Na5Ho2Mg6B3F32 in R3m | ML-r²SCAN | effective mass (holes): 28.4 m_0
VK5S4F2 in Amm2 | ML-r²SCAN | εs: 6.8